Machine-learning estimates, not calculations

Within ML-predicted HSE06, interstitial nickel beside a phosphorus atom occupying a selenium site in bulk 2H-WSe2 (remark: shallow levels aren't counted) is found to have a 0/-1 charge-state transition energy above the VBM of 1.19 eV.
Within ML-estimated HSE06, a nearest-neighbor pair of a C_i interstitial and C on the Ge site in α-Ge is found to have a binding energy (positive if they attract) (Fermi level at mid-gap) of 1.49 eV.
Within estimated HSE06, one Si atom in place of a host C atom directly beside an interstitial Co atom in 4H-SiC (P63mc) (remark: shallow levels aren't counted) is found to have a +1/0 level relative to the VBM of 2.58 eV.
Within ML-predicted HSE06, Mn occupying one Hf site paired with W on the Hf sublattice at nearest-neighbour distance in HfZrO4 (Pc) (an ordered alloy) (remark: shallow levels aren't counted) is found to have a -1/-2 level, VBM-referenced of 3.9 eV.
Within ML-estimated HSE06, Si substituting for O paired with Al substituting for Hf at nearest-neighbour distance in monoclinic HfO2 (P21/c) is found to have an energy released by the reaction Al_Hf(-1) + Si_O(0) → Al_Hf–Si_O(-1) of 1.44 eV.
Within surrogate HSE06, Na on La's site next to interstitial H in hexagonal La2O3 is found to have a Fermi-level-dependent binding energy at mid-gap of 0.71 eV.
Substitutional Cd on the Ga site and Co at an interstitial site on neighbouring sites in zinc-blende GaAs was studied in ML-HSE06, where its binding energy of the 0 complex equals 0.42 eV.
W on interstitial sites with charge +2 in C (diamond-cubic) was studied in ML-estimated r2SCAN, where its kinetic barrier to long-range diffusion equals 3.94 eV.
The nearest-neighbour configuration of the Ba_Si substitutional defect and one Li atom in an interstitial position in beta-Si3N4 was studied in surrogate HSE06, where its binding energy (positive if they attract) (Ba_Si(0) + Li_i(+1) → Ba_Si–Li_i(+1)) equals 0.97 eV.
Y on Hf's site next to interstitial C in hafnon, HfSiO4 was studied in ML-estimated HSE06, where its charge-conserving binding energy for Y_Hf(-1) + C_i(-2) → Y_Hf–C_i(-3) equals -0.5 eV.
Be substituting for In beside a Ba_In substitution in c-In2O3 was studied in ML-estimated HSE06, where its binding energy (attraction positive) for Ba_In(-1) + Be_In(+1) → Ba_In–Be_In(0) equals 1.62 eV.
Within ML-HSE06, a nearest-neighbor pair of an O interstitial and Ta substituting for Y in cubic Y2O3 (Ia-3) (remark: shallow levels aren't counted) is found to have a thermodynamic charge transition level (0/-1) from the valence band of 4.9 eV.